# Surrogate-model predictions for possibly hypothetical materials (not simulated directly)

| Crystal | Space group | Functional | Predicted electronic band gap [eV] |
|---|---|---|---|
| In2K3CsI6 | C2/m, monoclinic | ML-r2SCAN+rVV10 | 3.1 |
| Y5Sn2Te5 | I4/mmm | ML-r²SCAN | 0.0 |
| WRh7Pt14Mo8Ta7 | Cmmm, orthorhombic | ML-r²SCAN | 0.0 |
| Cs2HCr(CN)6 | Fm-3m, cubic | ML-r²SCAN | 3.4 |